Surrogate-model predictions

O on N's site next to interstitial Cu in wurtzite GaN was studied in estimated HSE06, where its binding energy at E_F = mid-gap equals -0.47 eV.